Estimates, from a fitted model

ML-estimated resistivity ρ [μΩ cm]:
LuAg2Sn [Fm-3m, no. 225] = 24
Ag0.045Pt0.005NiSi2 = 25
Gd3RhAl3Ge2 = 100
RuPd2 = 11
LuOs3P2 = 140
SrAuAs [P6_3/mmc, no. 194] = 100
Ga8Ni2Te = 37
YSi4 = 44